- Ni8 S18 Si1 Zr8 (No. 12): ML-HSE06 predicted E_gap 0.11 eV
- As4 Hg1 Li2 Mg1 Zn1 (No. 115): ML-HSE06 with spin-orbit coupling predicted E_gap 0.46 eV
- Cs3Ag3As2 (R-3m): ML-DD-RSH-CAM with spin-orbit coupling predicted E_gap 2.26 eV
- Co2 Cr3 Mn1 S8 (No. 53): ML-HSE06 predicted E_gap 0.77 eV
- I1 Sb1 Sr2 (No. 166): ML-HSE06 predicted E_gap 1.71 eV
- Ga1 In1 S5 U2 (No. 36): ML-HSE06 predicted E_gap 0.78 eV
- Ag2 Cl6 Mo1 Tl1 (No. 148): ML-HSE06 predicted E_gap 3.40 eV
- N5 O1 Rb5 Ti3 (No. 20): ML-HSE06 predicted E_gap 2.77 eV
- CdPbI4 (C2/m): ML-HSE06 predicted E_gap 2.85 eV
- NiIn4Sb4S (C2221): ML-HSE06 predicted E_gap 0.08 eV
- Bi2 Cu3 Na1 S8 Sb2 (No. 8): ML-HSE06 predicted E_gap 1.52 eV
- C9H10N2O (P-1): ML-G0W0 with spin-orbit coupling predicted E_gap 5.09 eV
- RhS2 (Pa-3): ML-HSE06 predicted E_gap 0.00 eV
- I4 Mn1 Sn1 (No. 13): ML-HSE06 predicted E_gap 2.92 eV
- As3 Ge3 S3 Se1 W2 (No. 174): ML-HSE06 predicted E_gap 1.19 eV
- Bi4 Te5 Y5 (No. 139): ML-HSE06 predicted E_gap 0.00 eV